compound; space group; case; functional; remark; result
LaZn2GaGe; P4/nmm, tetragonal; (001)-oriented surface; ML-r²SCAN; -; work function φ 4.0 eV
Na6Mg13O16; P3m1, trigonal; -; ML-r²SCAN; -; electronic contribution to the dielectric constant from r2SCAN 2.9
P21/m NbSe3(001) on I-42d CuPN2(110); -; -; ML-r2SCAN+rVV10 with HSE06 band edges; this method failed a lab check; Schottky barrier height for electrons 2.1 eV
Ti4SiGe12W3; P-1; -; ML-r²SCAN; -; estimated bandgap energy 0.0 eV